Properties predicted by machine learning (not simulated directly).

Task: estimate the ML-r²SCAN+rVV10 result for 70.6Al2O3-12.8B2O3-16.5SiO2 glass (mol%) (remark: a learned potential made the glass).
Answer: ΔE_form -3.09 eV/atom

Task: estimate the ML-r²SCAN+rVV10 result for Ga5In7Li3Te6As9 (P2_1, monoclinic).
Answer: hole eff. mass 0.50 mₑ